Task: estimate the ML-DFT-r2SCAN result for Cu4Ni3Zn2 (space group C2/m, monoclinic).
Answer: formation energy -0.07 eV per atom

Task: estimate the ML-r2SCAN+rVV10 result for TiCr3Sb5 (space group C2/m).
Answer: formation energy -0.16 eV per atom

Task: estimate the ML-r2SCAN+rVV10 result for TmAuS2 (space group R-3m).
Answer: formation energy -1.50 eV per atom

Q: What does ML-r2SCAN+rVV10 give for AgRb4S (space group P4/nmm, tetragonal)?
A: The formation energy is -0.53 eV per atom.

Task: estimate the ML-r2SCAN+rVV10 result for Ba4Te3 (space group Pm-3m).
Answer: formation energy -1.74 eV per atom

Q: What does ML-DFT-r2SCAN give for Sc5Cu2Au3Zn15 (space group I4mm)?
A: The formation energy is -0.35 eV per atom.

Q: What does ML-r2SCANh give for Cu16Be8RuSi7Te16S16 (space group P-1)?
A: The formation energy is -0.48 eV per atom.

Task: estimate the ML-DFT-r2SCAN result for Na2TiOS2 (space group Cmc21).
Answer: formation energy -1.92 eV per atom

Q: What does ML-DFT-r2SCAN give for Au3Ga3Pd2S8 (space group I4_1/amd, tetragonal)?
A: The formation energy is -0.46 eV per atom.

Q: What does ML-r2SCAN+rVV10 give for Cu4Rh3 (space group R-3m, rhombohedral)?
A: The formation energy is 0.04 eV per atom.

Task: estimate the ML-DFT-r2SCAN result for F5SbZn (space group Cc, monoclinic).
Answer: formation energy -2.48 eV per atom

Q: What does ML-r2SCAN+rVV10 give for Rb14Li7La7Al3CdSb19 (space group Ibam)?
A: The formation energy is -0.88 eV per atom.

Task: estimate the ML-DFT-r2SCAN result for Ga2InNb3O12 (space group C2/c, monoclinic).
Answer: formation energy -2.52 eV per atom

Task: estimate the ML-DFT-r2SCAN result for AlCuNiTi (space group Cm, monoclinic).
Answer: formation energy -0.44 eV per atom

Task: estimate the ML-r2SCAN+rVV10 result for Sr9Sc7AsO21 (space group P2/c).
Answer: formation energy -3.37 eV per atom

Q: What does ML-DFT-r2SCAN give for Al2CoIn16Li2Ru (space group Fmm2, orthorhombic)?
A: The formation energy is -0.06 eV per atom.

Q: What does ML-r2SCAN+rVV10 give for As6Br12Cl9La19Te (space group Cmmm, orthorhombic)?
A: The formation energy is -2.14 eV per atom.

Task: estimate the ML-DFT-r2SCAN result for LaGaSi2 (space group P-3m1).
Answer: formation energy -0.51 eV per atom

Q: What does ML-r2SCAN+D4 give for ScTe2Se (space group P21/m)?
A: The formation energy is -1.02 eV per atom.

Q: What does ML-DFT-r2SCAN give for C2Hf3Te2Tl (space group R-3m, rhombohedral)?
A: The formation energy is -0.82 eV per atom.

Q: What does ML-DFT-r2SCAN give for AlHf2Rh2 (space group Immm, orthorhombic)?
A: The formation energy is -0.86 eV per atom.

Task: estimate the ML-r2SCAN+rVV10 result for Co3GaNd3 (space group Pmc2_1, orthorhombic).
Answer: formation energy -0.16 eV per atom

Q: What does ML-HSE06+D3 give for C18GeSn17 (space group Pm, monoclinic)?
A: The formation energy is 0.26 eV per atom.

Q: What does ML-r2SCAN+rVV10 give for Ge3Mo2O21Ta4 (space group P1, triclinic)?
A: The formation energy is -2.50 eV per atom.

Q: What does ML-DFT-r2SCAN give for AlBBeS4 (space group Pc, monoclinic)?
A: The formation energy is -0.96 eV per atom.

Q: What does ML-DFT-r2SCAN give for Ba3MoO9Y2 (space group Immm, orthorhombic)?
A: The formation energy is -3.19 eV per atom.

Q: What does ML-DFT-PBEsol give for GaPTm (space group P-6m2, hexagonal)?
A: The formation energy is -0.93 eV per atom.

Task: estimate the ML-DFT-r2SCAN result for LaO6SrTaZn (space group P2_1, monoclinic).
Answer: formation energy -3.11 eV per atom

Q: What does ML-DFT-r2SCAN give for CrMnSi (space group I4mm, tetragonal)?
A: The formation energy is -0.12 eV per atom.

Q: What does ML-r2SCAN+U give for Al2BiCoO8Zn2 (space group P1, triclinic)?
A: The formation energy is -2.12 eV per atom.

Task: estimate the ML-DFT-r2SCAN result for MnCuS2 (space group P2/c).
Answer: formation energy -0.64 eV per atom

Task: estimate the ML-r2SCAN+rVV10 result for BiHf7Si7BO32 (space group Pmm2).
Answer: formation energy -3.20 eV per atom